Estimates, from a fitted model

# ML-estimated Debye temperature [kelvin]; ML-estimated melting point [kelvin]; ML-estimated bulk modulus K [GPa]; ML-estimated energy of formation [eV/atom]
ZrCoC 480 2145 204 -0.62
Si0.75Ge0.25O2 510 1356 44.6 -2.9
Co1 P1 Zr1 (space group Pnma, No. 62) 530 2133 189 -1.2
Zn₀.₉₇Cd₀.₀₃S 340 1832 76 -1.0
Nb1 O1 Ti1 500 2229 205 -1.8
SrPMn3 340 1476 72 -0.57
Bi₂Pt₀.₉₂Pd₀.₀₈ 190 1005 107 -0.27
Ir1 Zn1 (space group Pm3̄m, No. 221) 330 1710 222 -0.23